Surrogate-model predictions

| crystal | symmetry | system | theory | result |
|---|---|---|---|---|
| monoclinic gallium sesquioxide | - | nearest-neighbor Al_Ga–Cl_i pair | ML-predicted HSE | complex binding energy for Al_Ga⁰ + Cl_i⁻ ⇌ (Al_Ga-Cl_i)⁻ (positive means attraction) 0.24 eV |
| hexagonal gallium mononitride | - | nearest-neighbor As_N–Hf_Ga pair | ML-predicted HSE | complex binding energy for E_F at midgap (positive means attraction) -0.17 eV |
| ZB gallium monoarsenide | - | nearest-neighbor P_Ga–Sn_Ga pair | ML-estimated HSE | complex binding energy for neutral defects (positive means attraction) 0.21 eV |
| monoclinic hafnium(IV) oxide | P21/c, no. 14 | nearest-neighbor Ta_Hf–Li_i pair | estimated HSE | complex binding energy for E_F at the CBM (positive means attraction) 0.14 eV |
| A-lanthanum sesquioxide | - | nearest-neighbor Hf_La–Cu_i pair | ML-estimated HSE | complex binding energy for neutral defects (positive means attraction) 1.3 eV |
| θ-aluminum(III) oxide | - | nearest-neighbor P_O–S_O pair | ML-HSE | complex binding energy for P_O³⁺ + S_O⁺ ⇌ (P_O-S_O)⁴⁺ (positive means attraction) 0.71 eV |
| 4H-carborundum | - | nearest-neighbor Be_Si–Cu_i pair | ML-estimated HSE | complex binding energy for Be_Si⁻ + Cu_i⁺ ⇌ (Be_Si-Cu_i)⁰ (positive means attraction) 1.7 eV |
| bixbyite diindium trioxide | - | nearest-neighbor Si_In–Ni_i pair | estimated HSE | complex binding energy for Si_In⁺ + Ni_i²⁺ ⇌ (Si_In-Ni_i)³⁺ (positive means attraction) -0.03 eV |